Estimates from a network trained on simulations for real and hypothetical materials (not simulated directly).

Within ML-r²SCAN with HSE06 band edges, Fe on Ca's site in CaGeSiO5 (C2/c) (in the growth that favours it most) (remark: further charges may be stable) is found to have a defect formation energy at mid-gap of 0.87 eV. A (111)-oriented surface of Y27AsN26 (Fm-3m, No. 225) was studied in ML-r²SCAN+D4, where its surface formation energy equals 2.07 J m⁻². Within an ML model of the study of adsorption in HSE06 (starting from r²SCAN's structures), a (110)-oriented surface of CsCuSe2 (Cmcm, No. 63) is found to have a HSE06 adsorption energy of O of 2.33 eV. Within ML-r²SCAN, BaZrN2 (I-42d) is found to have an elastic shear modulus of 28.9 GPa. Tl2AsBr5 (C2, No. 5) was studied in ML-r²SCAN+rVV10, where its hole eff. mass equals 1.17 m_e. Within ML-r²SCAN, KBa3TaO6 (R-3c) is found to have a bulk modulus B of 82 GPa. Within ML-r²SCAN+rVV10, Ba2TeS (R3m) is found to have a bulk modulus B of 35.2 GPa. the Ta3Sr–amorphous Al2O3 interface was studied in ML-r²SCAN (remark: a learned potential made the glass; this method failed a lab check), where its Φ_m,eff equals 3.26 eV. Within ML-r²SCAN, the largely disordered BeZn–amorphous ZrO2 interface, with 7 interfacial O atoms per nm² (remark: a learned potential made the glass; this method failed a lab check) is found to have a Φ_m,eff of 3.78 eV. A (110)-oriented surface of Ga2Co5SiB2 (P4/mbm, No. 127) was studied in ML-RPBE, where its DFT (RPBE) adsorption energy for N* equals -0.03 eV. Within ML-r²SCAN, InGe3N3 (Pm) is found to have an elastic shear modulus of 49 GPa. Within ML-HSE06 + spin-orbit coupling, In0.25Ga0.75Sb/AlAs on InP(001) (remark: this method failed a lab check) is found to have a conduction band offset E_c(AlAs) − E_c(In0.25Ga0.75Sb) of -0.14 eV. SSrAu5 (I-4m2, No. 119) was studied in ML-r²SCAN, where its elastic shear modulus equals 19.6 GPa. β-Al0.25In0.5Ga1.25O3/β-Al1.25In0.5Ga0.25O3 grown on β-Ga2O3(001) was studied in an ML model of a dielectric-dependent hybrid + spin-orbit coupling (remark: this method failed a lab check), where its valence band offset E_v(β-Al0.25In0.5Ga1.25O3) − E_v(β-Al1.25In0.5Ga0.25O3) equals 0.31 eV. Within ML-r²SCAN+rVV10 with HSE06 band edges, tetragonal NbAs(001) on top of tetragonal AlGaAs2(112) [zincblende (110)], fit 2 (remark: this method failed a lab check) is found to have an E_c − E_F at the interface of 1.02 eV. Ni migration by the vacancy mechanism in W3Ni2C (P4132) (path: the easiest) was studied in ML-r²SCAN on a learned potential's paths, where its migration energy barrier equals 1.87 eV. Within ML-r²SCAN, amorphous SiO2/HfO2 with an oxide layer of 50% P and 50% Ca (remark: a learned potential made the glass; this method failed a lab check; the HfO2 is largely crystalline) is found to have a V_th shift of -0.572 V. Within ML-r²SCAN+D4, a (0001)-oriented surface of Nb2ZnI2 (P-3m1, No. 164) is found to have a work function φ of 3.89 eV. Within ML-r²SCAN, ScCo2InGe2 (P-3m1, No. 164) is found to have an E_form of -0.29 eV atom⁻¹. Within ML-r²SCAN, a (102)-oriented surface of DyCrCoSi2 (P4/nmm, No. 129) is found to have a work function φ of 3.98 eV. Within ML-r²SCAN+rVV10, a-Al19.9Ta10.1Si4.9O65 (remark: a learned potential made the glass) is found to have a density (d) of 4.79 g/cc. a-GeSiSbSe (atomic ratio Ge:Si:Sb:Se = 12:29:10:49) was studied in ML-r²SCAN+rVV10 (remark: a learned potential made the glass), where its energy of formation equals -0.20 eV atom⁻¹. Within ML-r²SCAN with HSE06 band edges, interstitial Cu in Sb2O(SO4)2 (P41212) (in the growth that favours it most) (remark: further charges may be stable) is found to have a defect formation energy at mid-gap of 1.69 eV. Within ML-r²SCAN, LaRhSiO (P4/nmm) is found to have a bulk modulus B of 103 GPa.